Estimates for ideal, clean interfaces

## film of VB(010) on FeF2(101)
ML-r²SCAN+rVV10 results
remark: this method failed a lab check: work of separation
work of separation: 2.62 J/m²